Estimates from a network trained on simulations for materials that may not exist (not first-principles results)

According to ML-r²SCAN, CoIrZn6 (Pmm2, orthorhombic) has a phonon-limited resistivity at 300 K of 26.7 μΩ cm.
At the ML-r²SCAN level, Ir8Sn3 (C2/m, monoclinic) shows a phonon-limited resistivity at 300 K of 65 μΩ cm.
At the ML-r²SCAN level, GdV6Sn6 (P6/mmm) shows a phonon-limited resistivity at 300 K of 62 μΩ cm.
At the ML-GGA-PBEsol level, Hf3MnN (P-6, hexagonal) shows a phonon-limited resistivity at 300 K of 115 μΩ cm.